These calculated values have been blurred a little, so none is exact

| Compound | Symmetry | Case | Functional | Remark | Result |
|---|---|---|---|---|---|
| 4H-SiC | P63mc | Cl on C's site next to vanadium (V, which isn't a vacancy) on Si's site | approximate HSE06 | - | binding energy (positive if they attract) (Cl_C(0) + vanadium_Si(-1) → Cl_C–vanadium_Si(-1)) 1.61 eV |
| diamond (C) | - | divacancy (V2) (V_C–V_C) | approximate HSE06 | - | binding energy (positive if they attract) (between neutral defects) 3.85 eV |
| GaN | - | aluminum–phosphorus complex (Al_Ga–P_N) | approximate HSE06 | - | binding energy (positive if they attract) (Al_Ga(0) + P_N(+1) → Al_Ga–P_N(+1)) 0.04 eV |
| monoclinic HfO2 | P21/c | Ca on Hf's site next to Sr on Hf's site | approximate HSE06 | the host may rearrange around Ca_Hf–Sr_Hf(0); the host may rearrange around Ca_Hf(0); the host may rearrange around Sr_Hf(0) | binding energy (positive if they attract) (Ca_Hf(0) + Sr_Hf(0) → Ca_Hf–Sr_Hf(0)) 1.02 eV |
| HfO4Zr | #7 | nitrogen–nitrogen complex (N_O–N_O), an ordered alloy | approximate HSE06 | - | binding energy (positive if they attract) (N_O(+1) + N_O(+1) → N_O–N_O(+2)) 2.79 eV |
| zinc-blende GaAs | F-43m | Sn on Ga's site next to Te on As's site | approximate HSE06 | - | binding energy (positive if they attract) (Sn_Ga(+1) + Te_As(+1) + 2 e⁻ → Sn_Ga–Te_As(0)) -0.03 eV |
| Si | - | gallium–silicon complex (Ga_Si–Si_i) | approximate HSE06 | Ga_Si–Si_i(+1) has rearranged away from the named sites | binding energy (positive if they attract) (between neutral defects) 2.03 eV |
| corundum (Al2O3) | - | carbon–lanthanum complex (C_O–La_Al) | approximate HSE06 | - | binding energy (positive if they attract) (C_O(-1) + La_Al(0) → C_O–La_Al(-1)) 0.42 eV |
| beta-Ga2O3 | #12 | lithium–vacancy complex (Li_Ga–V_O) | approximate HSE06 | - | binding energy (positive if they attract) (Li_Ga(-2) + v_O(0) → Li_Ga–v_O(-2)) 0.72 eV |
| N2OSi2 | #36 | aluminum–carbon complex (Al_Si–C_N) | approximate HSE06 | - | binding energy (positive if they attract) (between neutral defects) -0.17 eV |
| rutile TiO2 | P42/mnm | Ga on Ti's site next to Nb on Ti's site | approximate HSE06 | sensitive to the host's soft mode | binding energy (positive if they attract) (Fermi level at the host's own trapped electron's level) 0.09 eV |
| AlN | - | sulfur–nitrogen complex (S_N–N_i) | approximate HSE06 | the host may rearrange around S_N–N_i(+2) | binding energy (positive if they attract) (S_N(+1) + N_i(+1) → S_N–N_i(+2)) -1.03 eV |
| zinc-blende GeSi | #216 | boron–phosphorus complex (B_Ge–P_Si), an ordered alloy | approximate HSE06 | P_Si(+1) can rearrange into a lower defect | binding energy (positive if they attract) (Fermi level at the valence band's top) 0.12 eV |
| alpha-OSn | #129 | fluorine–potassium complex (F_O–K_Sn) | approximate HSE06 | - | binding energy (positive if they attract) (between neutral defects) 1.09 eV |
| monoclinic O2Zr | #14 | niobium–silicon complex (Nb_Zr–Si_Zr) | approximate HSE06 | some electrons of Si_Zr(-2) may be the host's own | binding energy (positive if they attract) (Fermi level at the conduction band's bottom) 0 eV |
| hafnon (HfO4Si) | - | lanthanum–phosphorus complex (La_Hf–P_Si) | approximate HSE06 | La_Hf–P_Si(-4) has rearranged away from the named sites; some electrons of La_Hf–P_Si(-4) may be the host's own; La_Hf–P_Si(-4) may not be converged; some electrons of P_Si(-3) may be the host's own | binding energy (positive if they attract) (La_Hf(-1) + P_Si(-3) → La_Hf–P_Si(-4)) -1.03 eV |